Learned estimates of DFT results for materials that may not exist (not simulated directly).

Q: What does ML-r²SCAN+rVV10 with HSE06 band edges give for monolayer PdS2 on Au(110) (remark: this method failed a lab check)?
A: The electron barrier is 0.51 eV.

Task: estimate the ML-r²SCAN+rVV10 with HSE06 band edges result for monolayer MoSi2N4 on a NbN(100) electrode (remark: this method failed a lab check).
Answer: electron barrier -0.15 eV

Q: What does ML-r²SCAN+rVV10 with HSE06 band edges give for monolayer SnSe on a WSi2(110) electrode (remark: this method failed a lab check)?
A: The electron barrier is 0.58 eV.

Q: What does ML-r²SCAN+rVV10 with HSE06 band edges give for monolayer HfSe2 on a Tl(0001) electrode (remark: this method failed a lab check)?
A: The electron barrier is 0.18 eV.

Q: What does ML-r²SCAN+rVV10 with HSE06 band edges give for monolayer ZrSe2 on a Mg(10-10) electrode (remark: this method failed a lab check)?
A: The electron barrier is 0.21 eV.

Task: estimate the ML-r²SCAN+rVV10 with HSE06 band edges result for monolayer PtSe2 on RuAl(110) (remark: this method failed a lab check).
Answer: electron barrier 1.11 eV

Q: What does ML-r²SCAN+rVV10 with HSE06 band edges give for monolayer BiOI on an Os(10-10) electrode (remark: this method failed a lab check)?
A: The electron barrier is -0.44 eV.

Task: estimate the ML-r²SCAN+rVV10 with HSE06 band edges result for monolayer SnSe on a ZrSiS electrode (remark: this method failed a lab check).
Answer: electron barrier 1.33 eV

Task: estimate the ML-r²SCAN+rVV10 with HSE06 band edges result for monolayer GaSe on Cu3Au(111) (remark: this method failed a lab check).
Answer: electron barrier 0.77 eV

Q: What does ML-r²SCAN+rVV10 with HSE06 band edges give for monolayer SnS2 on a Rh(100) electrode (remark: this method failed a lab check)?
A: The electron barrier is 0.68 eV.

Task: estimate the ML-r²SCAN+rVV10 with HSE06 band edges result for monolayer SnSe on a Ta(110) electrode (remark: this method failed a lab check).
Answer: electron barrier 0.81 eV

Task: estimate the ML-r²SCAN+rVV10 with HSE06 band edges result for monolayer BiOCl on a TaC(100) electrode (remark: this method failed a lab check).
Answer: electron barrier -0.49 eV

Q: What does ML-r²SCAN+rVV10 with HSE06 band edges give for monolayer antimonene on a W(100) electrode (remark: this method failed a lab check)?
A: The electron barrier is 1.14 eV.

Q: What does ML-r²SCAN+rVV10 with HSE06 band edges give for monolayer BiOBr on a Tl(10-10) electrode (remark: this method failed a lab check)?
A: The electron barrier is -0.48 eV.

Task: estimate the ML-r²SCAN+rVV10 with HSE06 band edges result for monolayer SnSe2 on Sb(0001) (remark: this method failed a lab check).
Answer: electron barrier 0.13 eV

Q: What does ML-r²SCAN+rVV10 with HSE06 band edges give for monolayer HfSe2 on an AuAl2(111) electrode (remark: this method failed a lab check)?
A: The electron barrier is 0.21 eV.

Q: What does ML-r²SCAN+rVV10 with HSE06 band edges give for monolayer MoTe2 on ZrSiTe (remark: this method failed a lab check)?
A: The electron barrier is 1.17 eV.

Q: What does ML-r²SCAN+rVV10 with HSE06 band edges give for monolayer ZrNCl on a Zn(0001) electrode (remark: this method failed a lab check)?
A: The electron barrier is 0.20 eV.

Task: estimate the ML-r²SCAN+rVV10 with HSE06 band edges result for monolayer arsenene on Au(110) (remark: this method failed a lab check).
Answer: electron barrier 0.65 eV

Task: estimate the ML-r²SCAN+rVV10 with HSE06 band edges result for monolayer BiOI on a PdBi2 electrode (remark: this method failed a lab check).
Answer: electron barrier -0.48 eV

Task: estimate the ML-r²SCAN+rVV10 with HSE06 band edges result for monolayer ZrS3 on an Ag(100) electrode (remark: this method failed a lab check).
Answer: electron barrier 0.09 eV

Q: What does ML-r²SCAN+rVV10 with HSE06 band edges give for monolayer PdS2 on an IrO2(110) electrode (remark: this method failed a lab check)?
A: The electron barrier is 1.14 eV.

Task: estimate the ML-r²SCAN+rVV10 with HSE06 band edges result for monolayer ZrSe2 on Ti(0001) (remark: this method failed a lab check).
Answer: electron barrier 0.43 eV

Task: estimate the ML-r²SCAN+rVV10 with HSE06 band edges result for monolayer PtTe2 on Zn(0001) (remark: this method failed a lab check).
Answer: electron barrier 0.60 eV

Q: What does ML-r²SCAN+rVV10 with HSE06 band edges give for monolayer TiS3 on a Rh(110) electrode (remark: this method failed a lab check)?
A: The electron barrier is 0.24 eV.

Q: What does ML-r²SCAN+rVV10 with HSE06 band edges give for monolayer GeS on an As(0001) electrode (remark: this method failed a lab check)?
A: The electron barrier is 1.28 eV.

Task: estimate the ML-r²SCAN+rVV10 with HSE06 band edges result for monolayer PtSe2 on a TiSe2 electrode (remark: this method failed a lab check).
Answer: electron barrier 1.24 eV

Q: What does ML-r²SCAN+rVV10 with HSE06 band edges give for monolayer HfSe2 on a Ta2Se electrode (remark: this method failed a lab check)?
A: The electron barrier is 0.18 eV.

Q: What does ML-r²SCAN+rVV10 with HSE06 band edges give for monolayer BiOCl on a Ti(11-20) electrode (remark: this method failed a lab check)?
A: The electron barrier is 0.11 eV.

Q: What does ML-r²SCAN+rVV10 with HSE06 band edges give for monolayer SnSe2 on TaS2 (remark: this method failed a lab check)?
A: The electron barrier is 0.92 eV.

Task: estimate the ML-r²SCAN+rVV10 with HSE06 band edges result for monolayer phosphorene on Mo(100) (remark: this method failed a lab check).
Answer: electron barrier 0.83 eV

Task: estimate the ML-r²SCAN+rVV10 with HSE06 band edges result for monolayer PtTe2 on a Td-WTe2 electrode (remark: this method failed a lab check).
Answer: electron barrier 0.82 eV